Estimates from a network trained on simulations

Task: estimate the ML-r2SCAN and r2SCAN+rVV10 result for Hf₂ScNaS₆ (C2/m).
Answer: static dielectric constant κ 17.2

Q: What does ML-r2SCAN give for Ag₃Ru (P6₃/mmc)?
A: The shear modulus G is 39.8 GPa.

Task: estimate the ML-r2SCAN result for Tm₄CNS₂ (P3̄m1).
Answer: heat of formation -1.86 eV atom⁻¹

Q: What does ML-RPBE give for the (0 1 0) surface plane of AuMnCs₂Se₄ (Amm2)?
A: The oxygen adsorption energy calculated with the RPBE functional is 1.83 eV.

Task: estimate the ML-r2SCAN result for SrBe₂SiPd₃Pt₂ (P312).
Answer: shear modulus G 44.6 GPa

Task: estimate the ML-r2SCAN result for NiAl₃Ca₆Te₂Se₆ (C2).
Answer: compression modulus 46.5 GPa

Q: What does ML-HSE06 give for S on Ge's site in Zn5Fe5GaGeS16 (P1) (remark: further charges may be stable)?
A: The acceptor ionization energy (0/-1) is 1.52 eV.

Task: estimate the ML-r2SCAN+rVV10 result for CdSr₃O₄ (Cmc2₁).
Answer: shear modulus G 32.6 GPa